Learned estimates of DFT results for real and hypothetical materials

Calculations on ErPtSi3 (space group I4mm) with ML-r²SCAN (remark: 4f levels left out) yield a predicted electronic band gap of 0.00 eV.